| Compound | Functional | Remark | Volumetric mass density [g/cm³] |
|---|---|---|---|
| amorphous Sb49Te33Se18 | ML-r2SCAN+rVV10 | a learned potential made the glass | 5.8 |
| a-Si23.5La16.4Y2.1O24.4N33.6 | ML-r2SCAN+rVV10 | a learned potential made the glass | 4.7 |
| amorphous Zn45Sb29Ga26 oxide | ML-r2SCAN+rVV10 | a learned potential made the glass | 5.7 |
| Co-Hf-Al-Cr amorphous alloy (16 at.% Hf, 12 at.% Al and 3 at.% Cr, balance Co) | ML-DFT-r2SCAN | a learned potential made the glass | 9.6 |
| Ti-Zr amorphous alloy (35 at.% Zr, balance Ti) | ML-DFT-r2SCAN | a learned potential made the glass | 5.4 |
| amorphous Co80Zr9Al7Si4 | ML-DFT-r2SCAN | a learned potential made the glass | 8.0 |
| a-Si-La-Ta-O (cation ratio Si:La:Ta = 64:28:8) | ML-r2SCAN+rVV10 | a learned potential made the glass | 4.1 |
| a-(Ti0.83Hf0.17)O2 | ML-r2SCAN+rVV10 | a learned potential made the glass | 5.0 |
| a-Ga-Si (49 at.% Si, balance Ga) | ML-r2SCAN+rVV10 | a learned potential made the glass | 4.6 |
| a-Sn-Ta-Zn-O (cation ratio Sn:Ta:Zn = 62:23:15) | ML-r2SCAN+rVV10 | a learned potential made the glass | 6.9 |
| a-Hf-Al-In-O (cation ratio Hf:Al:In = 50:43:7) | ML-r2SCAN+rVV10 | a learned potential made the glass | 7.1 |
| a-Si33.1La4.8Al2.4O24.4N35.2 | ML-r2SCAN+rVV10 | a learned potential made the glass | 3.4 |
| a-Si30.2Al9.5O31.3N28.9 | ML-r2SCAN+rVV10 | a learned potential made the glass | 2.8 |
| a-Te-Ge-Se (17 at.% Ge and 12 at.% Se, balance Te) | ML-r2SCAN+rVV10 | a learned potential made the glass | 5.3 |
| a-Bi-Ta-O (cation ratio Bi:Ta = 74:26) | ML-r2SCAN+rVV10 | a learned potential made the glass | 8.5 |
| amorphous Te84B16 oxide | ML-r2SCAN+rVV10 | a learned potential made the glass | 5.3 |
| a-Zn-In-Si-Ge-O (cation ratio Zn:In:Si:Ge = 37:26:19:18) | ML-r2SCAN+rVV10 | a learned potential made the glass | 5.0 |
| a-Ge-S-Si-Te (29 at.% S, 21 at.% Si and 17 at.% Te, balance Ge) | ML-r2SCAN+rVV10 | a learned potential made the glass | 3.7 |
| a-Si15.1Al12.8Ta10.9O30.6N30.6 | ML-r2SCAN+rVV10 | a learned potential made the glass | 5.1 |
| Mn-B amorphous alloy (11 at.% B, balance Mn) | ML-DFT-r2SCAN | a learned potential made the glass | 6.1 |
| a-Si24.6B6.5Al5.1O58N5.7 | ML-r2SCAN+rVV10 | a learned potential made the glass | 2.3 |
| a-Hf-Ga-Ge-O (cation ratio Hf:Ga:Ge = 67:19:14) | ML-r2SCAN+rVV10 | a learned potential made the glass | 8.0 |
| Co-Mo-B-Ge amorphous alloy (18 at.% Mo, 17 at.% B and 10 at.% Ge, balance Co) | ML-DFT-r2SCAN | a learned potential made the glass | 8.8 |
| a-Te-Sb-Ga (38 at.% Sb and 20 at.% Ga, balance Te) | ML-r2SCAN+rVV10 | a learned potential made the glass | 5.7 |
| Co-B-W-Mo amorphous alloy (19 at.% B, 6 at.% W and 5 at.% Mo, balance Co) | ML-DFT-r2SCAN | a learned potential made the glass | 9.5 |
| amorphous Ge42Si21Se37 | ML-r2SCAN+rVV10 | a learned potential made the glass | 4.3 |
| amorphous Ti68B32 oxide | ML-r2SCAN+rVV10 | a learned potential made the glass | 3.3 |
| a-Se-Ge-Sb-Ga (22 at.% Ge, 15 at.% Sb and 6 at.% Ga, balance Se) | ML-r2SCAN+rVV10 | a learned potential made the glass | 4.8 |
| Al-Sb-Ag-Ti amorphous alloy (25 at.% Sb, 15 at.% Ag and 11 at.% Ti, balance Al) | ML-r2SCAN+rVV10 | a learned potential made the glass | 5.3 |
| a-Ca25.4Al17.1Si3.7O44.7N9.2 | ML-r2SCAN+rVV10 | a learned potential made the glass | 3.0 |
| amorphous Ti62Al27Hf11 oxide | ML-r2SCAN+rVV10 | a learned potential made the glass | 4.5 |
| Fe-B-Mn amorphous alloy (29 at.% B and 7 at.% Mn, balance Fe) | ML-DFT-r2SCAN | a learned potential made the glass | 7.1 |